Machine-learning estimates, not calculations

{"formula": "GaN", "sg": "P63mc", "case": "W migration by the interstitial mechanism, wurtzite, charge 0", "xc": "ML-predicted HSE06", "migration barrier [eV]": 1.66}
{"formula": "zinc blende CdTe", "sg": "F-43m, cubic", "case": "Sb–vacancy pair moving on the Cd sublattice, q = -1", "xc": "surrogate r2SCAN", "migration barrier [eV]": 1.62}
{"formula": "β-Si3N4", "sg": "P6_3/m, hexagonal", "case": "Ge diffusing interstitially, q = +1", "xc": "ML-predicted r2SCAN", "migration barrier [eV]": 0.17}
{"formula": "HfSiO4", "sg": "I41/amd", "case": "Cu migration by the interstitial mechanism, zircon-type, charge 0", "xc": "ML-predicted r2SCAN", "migration barrier [eV]": 0.15}